Machine-learned estimates follow: all values approximate what the named method would give, and none is a calculation or measurement. Some random noise has been added.

ML-r2SCAN puts the segregation energy (energy change on moving the dopant from inside the semiconductor to its most stable interface site) for an interstitial vanadium atom at the interface that Si (001) forms with Zr3In (remark: an idealized interface) at -2.4 eV.
What does ML-r2SCAN give for the dopant segregation energy (best interface site relative to the semiconductor interior, negative if the interface is preferred) of S on the Si sublattice at the Rh2Ge/Si (001) interface (remark: an idealized interface)? -2.01 eV.
Q: What is the ML-r2SCAN segregation energy (energy change on moving the dopant from inside the semiconductor to its most stable interface site) for the Ca/SiGe (001) heterointerface hosting an extra F atom between lattice sites (remark: an idealized interface)? A: -3.8 eV.
For As_O-Ti_Al in alpha-Al2O3, the association energy (neutral pair from neutral constituents, > 0 is attractive) expected from ML-HSE06 is 4.92 eV.
ML-r2SCAN puts the relaxed adhesion energy (work per area to split the interface, minimized over which surface keeps the impurity) for the interface between Re (0001) and tungsten carbide-type MoC (10-10) containing B at 4.9 atoms per nm² (remark: not checked against measurements) at 4.2 J/m2.
